Estimates, from a fitted model

In the case of F₂, the room-temperature ML-estimated elastic constant C13 is 3.19 GPa.